Surrogate-model predictions

With ML-estimated r2SCAN, we obtain for interstitial Co diffusion in SiC [P63mc] (4H, charge +2) a migration barrier of 2.32 eV.